{"formula": "InAl3P4", "sg": "P-43m", "case": "C on P's site", "xc": "ML-r2SCAN with HSE06 band edges", "remark": "further charges may be stable", "ε(0/-) − E_v [eV]": 0.10}
{"formula": "C32H28F6N8O4Zn", "sg": "P-1", "case": "S on F's site", "xc": "ML-DFT-HSE06", "remark": "further charges may be stable", "ε(0/-) − E_v [eV]": 2.20}
{"formula": "Li₉La₃MgCuP₇", "sg": "P3̄m1", "case": "carbon-on-phosphorus substitution", "xc": "ML-r2SCAN+rVV10 with HSE06 band edges", "remark": "further charges may be stable", "ε(0/-) − E_v [eV]": 0.14}
{"formula": "Sr₂GaGeP", "sg": "P2₁/m", "case": "germanium-on-phosphorus antisite", "xc": "ML-r2SCAN+rVV10 with HSE06 band edges", "remark": "further charges may be stable", "ε(0/-) − E_v [eV]": 0.31}
{"formula": "Na2PbS2", "sg": "C2/c", "case": "V on Pb's site", "xc": "ML-r2SCAN+rVV10 with HSE06 band edges", "remark": "further charges may be stable", "ε(0/-) − E_v [eV]": 2.42}
{"formula": "GeS₂", "sg": "I4₁/acd", "case": "gallium-on-germanium substitution", "xc": "ML-DFT-HSE06", "remark": "further charges may be stable", "ε(0/-) − E_v [eV]": 0.68}
{"formula": "roterbärite (BiCuPdSe₃)", "case": "fluorine-on-selenium substitution", "xc": "ML-DD-RSH-CAM", "remark": "further charges may be stable", "ε(0/-) − E_v [eV]": 0.81}
{"formula": "ZnSiAs₂", "sg": "P2₁/c", "case": "arsenic-on-zinc antisite", "xc": "ML-r2SCAN with HSE06 band edges", "remark": "further charges may be stable", "ε(0/-) − E_v [eV]": 0.96}
{"formula": "Ca₃Cu₂Zn₂As₄", "sg": "P3̄m1", "case": "lithium-on-calcium substitution", "xc": "ML-DFT-HSE06", "remark": "further charges may be stable", "ε(0/-) − E_v [eV]": 0.02}
{"formula": "CdThAsP", "sg": "I2₁2₁2₁", "case": "arsenic vacancy", "xc": "ML-r2SCAN with HSE06 band edges", "remark": "further charges may be stable", "ε(0/-) − E_v [eV]": 1.02}
{"formula": "Be2SnSiAs4", "sg": "I-4", "case": "Li on Be's site", "xc": "ML-DD-RSH-CAM", "remark": "further charges may be stable", "ε(0/-) − E_v [eV]": 0.02}
{"formula": "triclinic Mg₂V₂O₇", "case": "interstitial hydrogen atom", "xc": "ML-DD-RSH-CAM", "remark": "further charges may be stable", "ε(0/-) − E_v [eV]": 4.31}